Neural-network predictions for possibly hypothetical materials (not calculations):

[ML-DFT (r2SCAN)] Y2Au on CdS(000-1): areal energy density of the interface = -2.65 J m-2
[ML-DFT (r2SCAN)] Cd2SeTe(110) with a LaPb3 overlayer: areal energy density of the interface = -0.52 J m-2
[ML-DFT (r2SCAN)] 6H-SiC(0001) with a FeGe overlayer: areal energy density of the interface = 2.24 J m-2
[ML-DFT (r2SCAN)] diamond(001) with a Ni2Ga3 overlayer: areal energy density of the interface = 4.26 J m-2
[ML-DFT (r2SCAN)] YIn3 on 3C-SiC(001): areal energy density of the interface = 1.77 J m-2
[ML-DFT (r2SCAN)] InGaAs2(001) with a Ni2Ga3 overlayer: areal energy density of the interface = 1.08 J m-2
[ML-DFT (r2SCAN)] AlGaN2(10-10) with a ScNi2Ga overlayer: areal energy density of the interface = 0.29 J m-2
[ML-DFT (r2SCAN)] BeTe(110) with a LaPt2 overlayer: areal energy density of the interface = -0.06 J m-2
[ML-DFT (r2SCAN)] VPt3 on β-Ga2O3(001): areal energy density of the interface = 1.53 J m-2
[ML-DFT (r2SCAN)] MoIr3 on GaAs(001): areal energy density of the interface = 1.37 J m-2
[ML-DFT (r2SCAN)] InGaP2(110) with a LaPd5 overlayer: areal energy density of the interface = -0.41 J m-2
[ML-DFT (r2SCAN)] BeTe(001) with a PdBi2 overlayer: areal energy density of the interface = 0.60 J m-2